Values estimated by a neural network for materials that may not exist (not simulated directly)

In$_2$O(PO$_4$) (#2)
functional: ML-r²SCAN
mean electron mass: 0.73 m_e

Sc$_7$HfO$_4$ (#1)
functional: ML-r²SCAN
phonon-limited resistivity at 300 K: 110 μΩ cm

CdBeS2 (Pna21), (110) surface, from the bulk band edges
functional: ML-HSE06
ionization energy: 6.79 eV

CdMo$_4$W$_9$O$_4$ (#1)
functional: ML-r²SCAN
shear modulus: 103 GPa

LiNi$_2$Pt$_9$S$_2$ (#123)
functional: ML-r²SCAN
shear modulus: 63 GPa

Zr$_6$GaNiSb$_2$As$_3$ (#108)
functional: ML-r²SCAN
bulk modulus: 119 GPa

RbBaFe3O6 (C2221)
functional: ML-r2SCAN+rVV10
shear modulus: 26.1 GPa

CaZn(SO$_4$)$_2$ (#12), (11$\bar{2}$) surface plane
functional: ML-r2SCAN+U
surface energy: 0.42 J/m2